Predictions of a model fitted to DFT for possibly hypothetical materials

Crystal; Method; Unrelaxed interfacial cleavage energy [J/m²]
1L-arsenene/Ag(110) interface; ML-r²SCAN+rVV10; 0.84
1L-α-In2Se3 (tetrahedral In down)/Cu(111) interface; ML-r²SCAN+rVV10; 0.70
1L-WSSe (S side down)/Sn(101) interface; ML-r²SCAN+rVV10; 0.36
1L-SnSe2/Ir(111) interface; ML-r²SCAN+rVV10; 2.80
1L-WSSe (Se side down)/Au(100) interface; ML-r²SCAN+rVV10; 0.67
1L-PdS2/HfTe2 interface; ML-r²SCAN+rVV10; 0.26
1L-WS2/HfN(100) interface; ML-r²SCAN+rVV10; 1.25
1L-WSSe (Se side down)/Cu(100) interface; ML-r²SCAN+rVV10; 0.83
1L-GeSe/Au(110) interface; ML-r²SCAN+rVV10; 1.11
monolayer Bi2Te3 on Au(100); ML-r²SCAN+rVV10; 0.86
1L-ZrS3/Cu(100) interface; ML-r²SCAN+rVV10; 2.07
monolayer PtTe2 on NbC(100); ML-r²SCAN+rVV10; 0.88
1L-PtS2/Re(0001) interface; ML-r²SCAN+rVV10; 1.95
1L-arsenene/Pd(110) interface; ML-r²SCAN+rVV10; 2.64
1L-ZrS3/ZrSiSe interface; ML-r²SCAN+rVV10; 0.30
1L-BiOBr/As(01-12) interface; ML-r²SCAN+rVV10; 0.27
monolayer HfSe2 on 1T-TaS2; ML-r²SCAN+rVV10; 0.27
1L-arsenene/Zn(0001) interface; ML-r²SCAN+rVV10; 0.47
1L-MoTe2/graphite interface; ML-r²SCAN+rVV10; 0.33
1L-ZrS2/Ta2Se interface; ML-r²SCAN+rVV10; 0.43
1L-BiOI/V(110) interface; ML-r²SCAN+rVV10; 1.01
1L-antimonene/Au(111) interface; ML-r²SCAN+rVV10; 0.95
1L-PtTe2/PtTe interface; ML-r²SCAN+rVV10; 0.45
monolayer BiOCl on Rh(100); ML-r²SCAN+rVV10; 0.77
monolayer WSi2N4 on PdBi2; ML-r²SCAN+rVV10; 0.31
1L-α-In2Se3 (tetrahedral In down)/Al(110) interface; ML-r²SCAN+rVV10; 0.71
1L-PbI2/ZrN(100) interface; ML-r²SCAN+rVV10; 1.53
1L-phosphorene/Bi(0001) interface; ML-r²SCAN+rVV10; 0.36
1L-HfSe2/VTe2 interface; ML-r²SCAN+rVV10; 0.27
1L-ZrS3/HfSiS interface; ML-r²SCAN+rVV10; 0.31
1L-MoSSe (Se side down)/Mo(110) interface; ML-r²SCAN+rVV10; 1.60
1L-BiOBr/Ni(100) interface; ML-r²SCAN+rVV10; 0.70